Values estimated by a neural network for known or invented materials (not first-principles results):

Q: What does ML-r²SCAN give for Co21Ga3Nb16Si8 (space group #194)?
A: The N(EF) is 0.64 per eV per atom.

Task: estimate the ML-r²SCAN result for Na2Ba3Si7 (space group P-62m).
Answer: Poisson's coefficient ν 0.237